Properties predicted by machine learning for materials that may not exist:

[ML-HSE06 hybrid DFT] RbPuGeTe3 (P-1): predicted VBM–CBM gap = 1.34 eV
[ML-r²SCAN with HSE06 band edges] Ta2B on GaAs(001) (remark: this method failed a lab check): n-type Schottky barrier = 0.57 eV
[ML-r2SCAN meta-GGA] crystalline Zr3Os on amorphous ZrO2 (remark: a learned potential made the glass; this method failed a lab check): effective work function of the metal on the dielectric = 3.59 eV
[ML-r²SCAN+D3] melt-quenched amorphous Se59Te25Sb16 (remark: a learned potential made the glass): formation energy per atom (ΔE_f) = 0.00 eV/atom